All values below are estimates from a machine-learned model of what the named method would give, not calculations or measurements. Some random noise has been added.

For the complex formed when interstitial Ag joins a dopant-vacancy complex of composition As4V in diamond cubic Si, the interstitial binding energy (relative to the existing neutral cluster and a distant neutral interstitial, positive if bound) at the estimated HSE06 level of theory is about 3.2 eV.
The relaxed work of adhesion for the Mo(110)/Ti-ended PbTiO3(100) stack with H at a dose of 1.2e15 cm^-2 between the layers (remark: this method failed a lab check: a work of adhesion's change between two substrates), according to estimated r2SCAN+rVV10, is 0.3 J/m^2.
For As on N's site next to Ta on Si's site in beta-Si3N4 (P63/m), the E_b (> 0 is attractive) for neutral defects expected from estimated HSE06 is -0.1 eV.
In the case of the Ag_i defect at the junction of BaGe6 (relaxed from COD 4341768) and Si(110) (remark: an idealized interface), the segregation energy (best interface site versus semiconductor bulk, negative values favour pile-up) from estimated r2SCAN is -2.6 eV.
Estimated stepwise interstitial binding energy for a single Ge3V defect in diamond cubic Si (Fd-3m) after capturing interstitial B (remark: all defects neutral) (estimated HSE06): 6.7 eV.
Density functional theory with estimated HSE06 puts the binding energy (positive if they attract) (between neutral defects) for a pair made of a platinum substitutional on germanium and a sulfur interstitial (Pt$_{Ge}$–S$_{i}$) in zinc blende Si$_{0.5}$Ge$_{0.5}$ (ordered alloy phase) at about 0.5 eV.
Within the estimated r2SCAN approximation, the segregation energy (best interface site versus semiconductor bulk, negative values favour pile-up) for an interstitial Au atom at the interface that SiGe(001) forms with a-Ti0.6Zn0.4O1.6 (remark: an idealized interface; a learned potential made the glass) takes the value about -1.70 eV.
Within estimated HSE06, the association energy (isolated defects minus complex) for neutral pair from neutral constituents for the La–Ta complex (La_Si–Taᵢ) in diamond cubic silicon (Fd-3m) comes to 2.56 eV.
Applied to one Zn atom in an interstitial position at the Ge(111) face beneath a layer of PdSi (remark: an idealized interface), estimated r2SCAN gives the bulk-to-interface segregation energy as -2.4 eV.
The estimated r2SCAN+rVV10 data give the relaxed work of separation for W(110) deposited over H at an areal density of 10.3 nm^-2 on baddeleyite-type HfO2(-111) (remark: this method failed a lab check: a work of adhesion's change between two substrates) as 1.2 J/m^2.
The work of adhesion (energy per area to part the interface into relaxed surfaces, leaving the impurity where the energy is lower) that estimated r2SCAN+rVV10 assigns to the Bi(0001)-on-Ta2Si(101) interface carrying an amount of H equivalent to 1.86 ML (remark: this method has passed no lab check, and failed one on pairs that react) is 0.84 J/m^2.
